Formula, Method, Remark, Result
"TiAl on Si(111), with segregated Zn", ML-r²SCAN, -, interface energy 0.4 J/m²
"film of YZn(111) [Pm-3m] on BP(111)A [F-43m], fit 3", ML-r2SCAN+rVV10 with HSE06 band edges, this method failed a lab check, electron barrier 0.9 eV